| crystal | theory | remark | work of separation [J/m²] |
|---|---|---|---|
| hexagonal MoTe2(0001)/CaPdF6(01-12) junction | ML-r²SCAN+rVV10 | this method failed a lab check | 0.34 |
| LiI(100)/CoSb3(110) junction | ML-r²SCAN+rVV10 | this method failed a lab check | 0.44 |
| SrRuO3(010)/ZrS(001) junction | ML-r²SCAN+rVV10 | this method failed a lab check | 2.88 |
| Fddd TiSi2(001) on Cmcm La3TaO7(001) | ML-r²SCAN+rVV10 | this method failed a lab check | 1.51 |
| CoPt(101)/PtO2(110) junction | ML-r²SCAN+rVV10 | this method failed a lab check | 2.81 |
| CoS2(100)/MgAl2C2(0001) junction | ML-r²SCAN+rVV10 | this method failed a lab check | 0.88 |
| AgInO2(01-12)/PtGeSe(010) junction, lattice match 2 | ML-r²SCAN+rVV10 | this method failed a lab check | 0.77 |
| I41/a CaZnF4(112) on I-42m Cu2ZnSiTe4(001) | ML-r²SCAN+rVV10 | this method failed a lab check | 0.44 |